Estimated by a model fitted to DFT

With surrogate r2SCAN, we obtain for Pt(i), q = +2 in zinc-blende BAs a diffusion barrier of 1.65 eV.

Calculations on the P_Y-O_i pair in bixbyite Y2O3 with ML-estimated HSE06 yield a binding energy (positive if they attract) (Fermi level at mid-gap) of 1.61 eV.

Calculations on the nearest-neighbour pair of Na on the Al sublattice and a single B atom replacing Al in α-Al2O3 with ML-estimated HSE06 (remark: shallow levels aren't counted) yield a thermodynamic charge transition level (-1/-2) from the valence band of 2.05 eV.

With ML-HSE06, we obtain for the first-neighbour pair formed by Ti occupying one Al site and C occupying one As site in zinc-blende AlAs [F-43m] (remark: shallow levels aren't counted) a transition level above valence band (0/-1) of 1.4 eV.

With estimated HSE06, we obtain for the 1NN complex of one Li atom in place of a host Ga atom with an interstitial N atom in β-Ga2O3 [C2/m] (remark: shallow levels aren't counted) a transition level above valence band (+2/+1) of 0.85 eV.

Calculations on P substituting for N immediately neighbouring Mn occupying one Ga site in alpha-GaN with ML-estimated HSE06 yield a binding energy (positive if they attract) (Fermi level at the conduction band's bottom) of 0.12 eV.

With ML-HSE06, we obtain for the Ge_Hf-Se_O complex in Hf0.5Zr0.5O2 in hafnia's polar orthorhombic form, with Hf and Zr in alternate (001) planes an association energy for Ge_Hf(0) + Se_O(+4) → Ge_Hf–Se_O(+4) of 1.79 eV.

Calculations on a complex of C on the Si site and Sb at a Si site in β-Si3N4 with surrogate HSE06 yield a binding energy (attraction positive) for C_Si(0) + Sb_Si(-1) → C_Si–Sb_Si(-1) of 1.26 eV.

Calculations on Nb on Hf's site next to Re on Hf's site in ferroelectric orthorhombic HfO2 with ML-predicted HSE06 (remark: shallow levels aren't counted) yield a thermodynamic charge transition level (+4/+3) from the valence band of 2.13 eV.

With ML-estimated HSE06, we obtain for the C_N-Se_N complex in wurtzite AlN [P63mc] a binding energy (positive if they attract) (between neutral defects) of 4.29 eV.

Calculations on P on O's site next to interstitial C in quartz (SiO2) [P3221] with ML-HSE06 yield a binding energy (positive if they attract) (P_O(-1) + C_i(0) → P_O–C_i(-1)) of 2.11 eV.

Calculations on vacancy-mediated Nb_Ir (V_Ir partner) in fcc Ir with ML-r2SCAN yield a migration enthalpy of 2.47 eV.

Calculations on the B_C substitutional defect paired with the C vacancy at nearest-neighbour distance in diamond with ML-estimated HSE06 (remark: shallow levels aren't counted) yield a location of ε(+1/0) above the valence band edge of 0.94 eV.

Calculations on the nearest-neighbour configuration of C occupying one In site and a vacancy on the P sublattice in zinc-blende InP with estimated HSE06 yield a binding energy at E_F = the conduction band's bottom of 1.14 eV.

With ML-r2SCAN, we obtain for H(i) in the -1 charge state in rhombohedral LiTaO3 a migration barrier of 0.75 eV.

With ML-estimated HSE06, we obtain for Sr on the Ce sublattice directly beside one Na atom in an interstitial position in ceria (CeO2) [Fm-3m] a binding energy of the pair in charge state -1 of 0.56 eV.

With surrogate HSE06, we obtain for a complex of calcium at a cadmium site and a H_i interstitial in zinc-blende CdTe a neutral complex dissociation energy of 0.21 eV.

With ML-r2SCAN, we obtain for P(i)(-1) in ZnTe (zinc-blende) a diffusion barrier of 0.67 eV.

Calculations on the B_Si-S_Si pair in silicon with surrogate HSE06 yield a binding energy evaluated at mid-gap of 0.77 eV.

Calculations on Ti in place of one Hf atom beside Ta replacing a Hf atom in HfSiO4 [I41/amd] with ML-HSE06 yield a complex binding energy, Ta_Hf(-1) + Ti_Hf(-2) → Ta_Hf–Ti_Hf(-3) of -0.24 eV.

Calculations on a complex of substitutional indium on the tungsten sublattice and an indium atom occupying a tungsten site in bulk 2H-WSe2 with ML-HSE06 yield a fixed-charge binding energy (q = -4) of -1.52 eV.

With estimated HSE06, we obtain for a nearest-neighbor pair of Sb on the Si site and Be in place of one Si atom in 4H-SiC a binding energy, neutral complex from neutral partners of 3.4 eV.

With ML-HSE06, we obtain for a vacancy of Mg next to interstitial Cl in MgO [Fm-3m] a binding energy at E_F = mid-gap of 2.56 eV.

Calculations on F substituting O and migrating via a O vacancy in the +3 charge state in TiO2 (rutile) with ML-predicted r2SCAN yield a hopping barrier for long-range diffusion of 0.94 eV.